# Estimates from a network trained on simulations for possibly hypothetical materials (not calculations)

Sc3AsS(100) slab [P2_1/m] by ML-r²SCAN+rVV10 => E_vac − EF 3.22 eV